Machine-learning estimates, not calculations

Compound, Theory, Remark, Result
Pb(111)/O-terminated PtCoO2(0001) interface, ML-estimated r²SCAN+rVV10, "this method has passed no lab check, and failed one on pairs that react", interfacial cleavage energy 2.42 J m-2
RuAl(110)/Al(111), ML-estimated r²SCAN+rVV10, -, work of separation (WoS) 4.33 J m-2